Surrogate-model predictions

{"compound": "P4/nmm LaSF(001) on top of P4/nmm WO3(001)", "method": "ML-r2SCAN+rVV10", "ideal work of separation [J/m^2]": 0.28}
{"compound": "Pmmn Cu3Sn(100) on top of Ibam V6Si5(010)", "method": "ML-r2SCAN+rVV10", "ideal work of separation [J/m^2]": 2.72}